None of the values below was calculated or measured; each is a machine-learned estimate of what the named method would yield. Some random noise has been added.

As for an interface holding B at 0.35 monolayer coverage between silver(111) and baddeleyite-type hafnium oxide (001) (remark: this method failed a lab check: a work of adhesion's change between two substrates), the interfacial work of separation with ML-estimated r²SCAN+rVV10 comes out at about 0.90 J/m².
According to ML-estimated r2SCAN meta-GGA, the relaxed separation work (lower of the values for leaving the impurity on the film or on the substrate) for gallium(010)/vanadium nitride (110) with 8.4e14 B atoms per square centimetre between film and substrate (remark: not checked against measurements) equals about 1.3 J/m².
The short answer is that the ML-estimated r2SCAN meta-GGA relaxed work of separation (impurity left on the energetically preferred surface) for antimony(0001) bonded to aluminum nitride (11-20) with 14.0 atoms/nm² of B in between (remark: not checked against measurements) is about 0.1 J/m².
ML-estimated r2SCAN meta-GGA puts the relaxed adhesion energy (work per area to split the interface, minimized over which surface keeps the impurity) for an overlayer of cobalt(0001) on yttrium orthosilicate (-111) with 4.0 atoms of N per square nanometre at the buried interface (remark: not checked against measurements) at 0.9 J/m².
The ML-estimated r2SCAN meta-GGA prediction for the work of separation (relaxed separated slabs minus the joined interface, per unit area, with the impurity on its preferred side) of titanium aluminide (101)/PtCoO2(01-12) with H at 11.6 atoms per nm² between film and substrate (remark: not checked against measurements) is about 1.75 J/m².
For gold(001) bonded to baddeleyite-type hafnium oxide (111) with an amount of Ti equivalent to 1.08 ML in between (remark: not checked against measurements), the ML-estimated r2SCAN meta-GGA separation energy per unit area (after relaxation, impurity kept on the side that minimizes the energy) is 2.2 J/m².
In this work, the relaxed work of separation for the chromium(110)/zinc oxide (10-10) interface after the addition of 8.0 Mg atoms per square nanometre (remark: not checked against measurements) at the ML-estimated r2SCAN meta-GGA level is about 2.0 J/m².
With the ML-estimated r²SCAN+rVV10 functional, the impurity-modified work of separation for iridium(111) deposited over F impurities at 1.4e15 cm⁻² on molybdenum diboride (01-12) (remark: this method has passed no lab check, and failed one on pairs that react) works out to 0.5 J/m².
Method: ML-estimated r2SCAN meta-GGA; property: work of separation; structure: the interface between palladium(111) and corundum-type indium oxide (11-20) containing 6.5 F atoms per square nanometre (remark: not checked against measurements); value: 1.3 J/m².
Our ML-estimated r2SCAN meta-GGA estimate of the relaxed separation work (lower of the values for leaving the impurity on the film or on the substrate) for cobalt(0001) deposited over 4.6 atoms of O per square nanometre on tungsten trioxide (001) (remark: not checked against measurements) is about 0.6 J/m².
Density functional theory with ML-estimated r²SCAN+rVV10 puts the work of separation after relaxation for indium(101) on yttrium fluoride (111) with 11.8 atoms/nm² of O trapped beneath the film (remark: this method failed a lab check: a work of adhesion's change between two substrates) at 1.19 J/m².
For the work of separation for lead(001) on TiO2-terminated strontium titanate (001) with 13.2 atoms of H per square nanometre trapped beneath the film (remark: this method failed a lab check: a work of adhesion's change between two substrates), the ML-estimated r²SCAN+rVV10 value is about 0.3 J/m².
If ML-estimated r²SCAN+rVV10 is used for an interface holding 0.62 ML of O between gold(001) and scandium oxide (110) (remark: this method failed a lab check: a work of adhesion's change between two substrates), the resulting film-substrate work of separation (including relaxation, with the impurity remaining on the surface where it is more stable) is 1.6 J/m².
When an overlayer of calcium(111) on scandium oxide (110) with Al at 12.5 atoms per nm² at the buried interface (remark: not checked against measurements) is treated with ML-estimated r2SCAN meta-GGA, the separation energy per unit area (after relaxation, impurity kept on the side that minimizes the energy) is 1.30 J/m².
The ML-estimated r2SCAN meta-GGA prediction for the relaxed work of adhesion of zinc(0001) in contact with lithium chloride (001) across an interface containing 8.9 H atoms per square nanometre (remark: not checked against measurements) is 0.0 J/m².
For an overlayer of nickel(111) on N-terminated ditantalum nitride (-12-11) with 3.9e14 S atoms per square centimetre at the buried interface (remark: this method has passed no lab check, and failed one on pairs that react), we find the ML-estimated r²SCAN+rVV10 film-substrate work of separation (including relaxation, with the impurity remaining on the surface where it is more stable) to be about 1.93 J/m².
